Estimates, from a fitted model

Each compound, then its ML-estimated elastic modulus [GPa]
rhombohedral Ta₀.₆₉Co₀.₃₁ (space group R3̄m) 220
NbRhS₄ 79
Mn₀.₆₅Ta₀.₀₉₃₅Nb₀.₀₁₆₅Cr₀.₂₄C 375
Nb₂Hf₃P₈O₃₁ 91
MoRh 357
Dy₁.₆₈CoMg₃.₃₂ 72
Er₀.₆₆₇Yb₀.₆₆₇Lu₀.₅₃₃₆Y₀.₁₃₃₄Si₂O₇ 191
TiBe11.85Zn0.15 287